* MgMoPd22C3 [I-4], (100) surface: ML-RPBE E_vac − EF 4.57 eV
* NbTe2/InAlAs2(001) contact: ML-r²SCAN interface energy E_int 0.72 J m⁻²
* film of Hf2S(0001) [P6_3/mmc] on TiSi2(001) [Fddd]: ML-r2SCAN+rVV10 (remark: this method failed a lab check) work of interfacial separation 3.97 J m⁻²
* Ba2TiO4(001) [P2_1/c]/PbTiO3(100) [Pm-3m] interface: ML-r2SCAN+rVV10 with HSE06 band edges band offset VBM(Ba2TiO4) − VBM(PbTiO3) -0.79 eV